Estimated by a model fitted to DFT

compound & theory & remark & W$_{sep}$ [J m⁻²] \\
\hline
cubic Ta(110) on top of cubic Mg$_{3}$P$_{2}$(110) & ML-predicted r²SCAN+rVV10 & this method failed a lab check: work of separation & 2.61 \\
cubic Cu$_{3}$NbSe$_{4}$(100) on top of orthorhombic LaGaO$_{3}$(100) & ML-predicted r²SCAN+rVV10 & - & 0.74 \\
cubic GaAs(100) on top of cubic InP(110) & ML-predicted r²SCAN+rVV10 & - & 0.99 \\
tetragonal YSi$_{2}$(001) on top of orthorhombic InGaN$_{2}$(100) [wurtzite (11-20)] & ML-predicted r²SCAN+rVV10 & this method failed a lab check: work of separation & 2.3 \\
Pm-3m FeCo(110) on R-3 Mo3Te4(01-12) & ML-predicted r²SCAN+rVV10 & - & 1.49 \\
Pm-3n V3Si(110) on Pm-3m RbHgF3(110) & ML-predicted r²SCAN+rVV10 & this method failed a lab check: work of separation & 3.87 \\
orthorhombic TiSi(001) on top of hexagonal ZrNi$_{3}$(10-10) & ML-predicted r²SCAN+rVV10 & - & 3.78 \\
TiO$_{2}$(100) [P4$_{2}$/mnm] on top of tetragonal ThOSe(001) & ML-predicted r²SCAN+rVV10 & - & 0.26 \\
Cmc21 K2Se3(010) on Pnma Ba3GeO(010) & ML-predicted r²SCAN+rVV10 & - & 1.26 \\
I4/mcm Zr2Ni(101) on Fm-3m Rh(100) & ML-predicted r²SCAN+rVV10 & - & 5.33 \\
cubic Ir$_{3}$Ge$_{7}$(110) on top of hexagonal Ti(10-10) & ML-predicted r²SCAN+rVV10 & - & 4.09 \\
tetragonal WSi$_{2}$(001) on top of trigonal TiSe$_{2}$(0001) & ML-predicted r²SCAN+rVV10 & - & 0.99 \\
cubic TiRe(100) on top of cubic SrHg(111) & ML-predicted r²SCAN+rVV10 & - & 2.42 \\
orthorhombic Ni$_{2}$Ge(101) on top of rhombohedral MgPdF$_{6}$(01-12) & ML-predicted r²SCAN+rVV10 & this method failed a lab check: work of separation & 2.06 \\
cubic TiRu(110) on top of orthorhombic Cu$_{3}$Sn(001) & ML-predicted r²SCAN+rVV10 & - & 3.16 \\
cubic Cu$_{15}$Si$_{4}$(110) on top of cubic Ni$_{3}$Si(110) & ML-predicted r²SCAN+rVV10 & - & 4.27 \\